Formula  Space group  Theory  Permittivity at 633 nm (ε2)
Ba5Ac3Te8  R-3m  ML-r2SCAN+rVV10  0.4
Ge1 Mg8 Si2  C2/m  ML-DFT (r2SCAN)  32.2
Nb1 Si1 W1  Pnma  ML-DFT (r2SCAN)  22.7
AlPtNb4Si2  P-6m2  ML-DFT (r2SCAN)  22.8
La2 Pd1 Sb2  Amm2  ML-DFT (r2SCAN)  15.1
ordered Hf0.5Ti0.5Ga2  F-43m  ML-DFT (r2SCAN)  27.6
Al4 La1 Ni4 Y1 Zn2  Cmcm  ML-DFT (r2SCAN)  16.4
Ag1 Au1 Sc2 Sn2  P-6m2  ML-DFT (r2SCAN)  22.6
Ag5 Sc6 Sn1  Cmmm  ML-DFT (r2SCAN)  10.8
Al4 Ru5 Ti1  P4/mmm  ML-DFT (r2SCAN)  8.9
I1 Ni1 O2  R-3m  ML-r2SCAN+U  3.3
In1 P4 Pd1  C2/m  ML-r2SCAN+rVV10  12.8
Mn1 Nb1 P1  Ccc2  ML-r2SCAN+rVV10  25.1
Nb3 O4  P6_3/m  ML-DFT (r2SCAN)  10.2
PtMnNiP  F-43m  ML-DFT (r2SCAN)  16.9
Ag1 Mn3  Pm-3m  ML-DFT (r2SCAN)  13.2
Ca2PdCu3As4  P-4m2  ML-DFT (r2SCAN)  6.4
Cu1 Hf1 Sb2  P4/nmm  ML-DFT (r2SCAN)  23.7
La2 N1  I-43d  ML-r2SCAN+rVV10  9.2
Mg1 Sc5 Sn4  P4/mmm  ML-DFT (r2SCAN)  18.4
Hf1 La3  I4/mmm  ML-DFT (r2SCAN)  25.3
Ca2 Ge1 Pt3  Fmmm  ML-DFT (r2SCAN)  14.6
In4 La1 Pt1  Cmcm  ML-DFT (r2SCAN)  24.6
C1 La2  Fd-3m  ML-DFT (r2SCAN)  13.5